{"compound": "bilayer CrGeTe3", "method": "ML-r2SCAN+rVV10", "remark": "this method failed a lab check", "ideal work of separation [J/m²]": 0.286}
{"compound": "Ca2PbSiO4I2", "space_group": "P-1", "system": "(-211) facet", "method": "ML-r²SCAN", "ionization energy [eV]": 6.16}
{"compound": "GaAs0.875P0.125/GaAs0.6875P0.3125 on GaAs(001)", "method": "ML-HSE06 + spin-orbit coupling", "remark": "this method failed a lab check", "ΔE_v (GaAs0.875P0.125 relative to GaAs0.6875P0.3125) [eV]": 0.05}
{"compound": "ZnGa2SiAs4", "space_group": "I-42m", "method": "ML-r2SCANh", "estimated energy band gap [eV]": 1.83}
{"compound": "Sc2Hf3N6", "space_group": "C2/m", "system": "neutral N vacancy, N-rich", "method": "ML-r²SCAN", "energy of formation [eV]": 3.18}
{"compound": "CrSnMoO6", "space_group": "P42nm", "method": "ML-r2SCAN+U", "hole eff. mass [m_e]": 3.3}
{"compound": "BiGaSe3", "space_group": "R3m", "method": "ML-HSE06", "ion-clamped dielectric constant": 10.3}
{"compound": "BaMg2(TaO4)2", "space_group": "R-3", "system": "at 300 K", "method": "ML-r²SCAN", "lattice thermal conductivity κ_pure of isotopically pure material [W/(m K)]": 3.16}
{"compound": "Ta(111)/single-layer h-BN contact", "method": "ML-r2SCAN+rVV10 with HSE06 band edges", "remark": "this method failed a lab check", "n-type barrier height [eV]": 1.46}
{"compound": "ordered Hf0.25Ti0.75N", "space_group": "R-3m", "method": "ML-r²SCAN", "ρ(300 K) [μΩ·cm]": 23.2}
{"compound": "Mo in Al at 800 K", "method": "ML-r²SCAN", "Gibbs free energy of grain boundary segregation [eV]": -0.33}
{"compound": "Ba4InPu3O12", "space_group": "Im-3m", "system": "(211) facet", "method": "ML-r2SCAN+rVV10", "surface energy per unit area [J/m²]": 1.24}
{"compound": "BaCrS3", "space_group": "Pnma", "method": "ML-HSE06", "estimated energy band gap [eV]": 0.21}
{"compound": "Sb4Ni3S16", "space_group": "C2/m", "method": "ML-r2SCAN+rVV10", "estimated energy band gap [eV]": 0.11}
{"compound": "Zn3Ag7In2", "space_group": "I4/mmm", "method": "ML-r²SCAN", "estimated energy band gap [eV]": 0.00}
{"compound": "Bi(0001)/single-layer MoSe2 contact", "method": "ML-r2SCAN+rVV10", "unrelaxed work of separation W_sep [J/m²]": 0.29}
{"compound": "F dissolved in Rh at 400 K", "method": "ML-r²SCAN", "Gibbs free energy of grain boundary segregation [eV]": -1.45}
{"compound": "Ag2Zn3", "space_group": "P4/m", "method": "ML-r2SCAN, quasi-harmonic to first order", "average linear CTE at room temperature (r2SCAN) [ppm/K]": 22.5}
{"compound": "Ba3BeNb2O9", "space_group": "P21/c", "method": "ML-DD-r2SCANH with spin-orbit coupling", "estimated energy band gap [eV]": 5.34}
{"compound": "interface between Ni(001) and CaTiO3(001)", "method": "ML-r2SCAN+rVV10 with HSE06 band edges", "n-type barrier height [eV]": 0.29}
{"compound": "Sr3GaN3", "space_group": "P63/m", "system": "neutral Sr vacancy defect, Sr-rich", "method": "ML-r²SCAN", "energy of formation [eV]": 5.28}
{"compound": "Ca2Au2Zn", "space_group": "Immm", "method": "ML-r²SCAN", "enthalpy of formation [eV atom⁻¹]": -0.71}
{"compound": "Cd(0001)/single-layer MoSSe (Se side down) contact", "method": "ML-r2SCAN+rVV10", "unrelaxed work of separation W_sep [J/m²]": 0.46}
{"compound": "NdMn5", "space_group": "P6/mmm", "system": "(21-31) facet", "method": "ML-r²SCAN", "*H2O adsorption energy ΔE from r2SCAN [eV]": -0.81}